Learned estimates of DFT results for possibly hypothetical materials (not calculations).

Calculations on Au(001) deposited on wurtzite-structured AlN(101̄0) with ML-r²SCAN+rVV10 (remark: this method failed a lab check) yield a work of adhesion (at most twice the metal's surface energy) of 1.8 J/m². Calculations on Hf₂Pt₂Sn₂InSi (P4̄m2) with ML-DFT-r2SCAN yield a lowest plasma frequency of 2.8 eV. Calculations on B₃NiPd₂ (P4/mmm) with ML-DFT-r2SCAN yield a reflectance (633 nm) of 56 %. Calculations on B10H8N6O7 (P-1) with ML-r²SCAN+rVV10 shifted to the HSE06 gap yield an estimated onset above band gap of 0.40 eV. With ML-r²SCAN+rVV10, we obtain for LiYCeS4 (Imma) a distance to the next conduction band of its spin of 0.0 eV. With ML-DFT-r2SCAN, we obtain for Sc₆Pd₅Au (R3̄m) an absorption of a small sphere in water (700 to 1350 nm) of 6.9 μm²/μm³. With ML-DFT-HSE06, we obtain for Cd2SiTe2 (Imm2) an estimated least direct gap of 1.4 eV. Calculations on Ni2Cu(PO4)2 (C2/m) with ML-DFT-r2SCAN yield a largest spin moment within a sphere of 1.6 μB.